{"formula": "SrGa2I4", "sg": "C2/m", "xc": "ML-r2SCAN+rVV10", "m_e* [m_0]": 0.5}
{"formula": "C2/m NiPS3(001) on Pbca HfO2(010)", "xc": "ML-r2SCAN+rVV10", "remark": "this method failed a lab check", "W_sep [J m⁻²]": 0.4}
{"formula": "Ga–Ge–Si glass (25 at.% Ga, 51 at.% Ge and 24 at.% Si)", "xc": "ML-r2SCAN", "remark": "a learned potential made the glass", "zero-frequency dielectric constant": 19}
{"formula": "SrCuSnSi2", "sg": "I4/mmm", "xc": "ML-r2SCAN", "free-carrier plasma frequency [eV]": 5.0}